Learned estimates of DFT results.

| crystal | space group | system | theory | ΔEf without atomic relaxation [eV] |
|---|---|---|---|---|
| MgInBSe4 | I-4 | neutral B vacancy, B-rich | ML-r2SCAN+rVV10 | 3.9 |
| orthorhombic MgTiN₂ | Pna2₁ | neutral N monovacancy, under nitrogen-rich conditions | ML-r2SCAN | 4.6 |